Predictions of a model fitted to DFT for possibly hypothetical materials (not first-principles results):

Crystal  Space group  Case  Theory  Formation energy of a close antisite pair [eV]
Mn6Ga10Fe4Ge5  Im-3, #204  gallium–germanium anti-site defect pair, charge: 0  ML-r2SCAN  0.11